Neural-network predictions.

GdRhTaV5O18 (P-1) | ML-r2SCAN | lead of parallel spins over the best other order 1 meV per magnetic atom
HgGdP (R3m) | ML-r2SCAN+rVV10 | mean sound speed 1.79 km/s
Y4ZnN2S (P-6m2) | ML-r2SCAN | states at Fermi level 0.349 per eV per atom
ZnO (0001)A covered by Yb (100), fit 2 | ML-r2SCAN+rVV10 | shortest distance across 2.15 Å
ZrSb3 (P4/nmm) | ML-r2SCAN | Poisson ratio 0.290
Ta2RuPtSn2 (I-42d) | ML-r2SCAN | strongest infrared line 213 cm-1
K2CdAg3RuCl10 (P63/m) | ML-r2SCAN+rVV10 and r2SCAN | hole Frohlich coupling 5.1
Tm5Ru4O16 (P1) | ML-r2SCAN+U shifted to the HSE06 gap (remark: 4f levels left out) | predicted onset above band gap 0.086 eV
NaZnPO4 (Cmcm), evaluated at temperature T = 300 K | ML-r2SCAN | isochoric heat capacity 2.42 MJ/(m³ K)
Si2H8N4O3 (P21/c) | ML-r2SCAN+rVV10 shifted to the HSE06 gap | refractive index at 589 nm 1.59
TiMn2V3C3 (P-3m1) | ML-r2SCAN | lead of parallel spins over the best other order -23 meV per magnetic atom
Nb4WGe3 (I4/mcm) | ML-r2SCAN | states at the Fermi level 0.569 per eV per atom
K2GeTeS2 (C2/m) | ML-r2SCAN+rVV10 shifted to the HSE06 gap | refractive index at 589 nm 2.29
V2ZrAl3 (Cmmm) | ML-r2SCAN | net moment 0.000 μB/atom
Rb2UO2Te2 (C2/m) | ML-r2SCAN + SOC | r2SCAN gap with the coupling 0.75 eV
Y12Si8Ir3Pt3RhAu9 (P-62m) | ML-r2SCAN | resistivity times mean free path along best axis 17.8 ×10⁻¹⁶ Ω m²